Machine-learning estimates, not calculations

Crystal, System, Functional, Binding energy of the +4 complex [eV]
alpha-Al2O3, Ca substituting for Al and substitutional Te on the O site on neighbouring sites, estimated HSE06, 3.13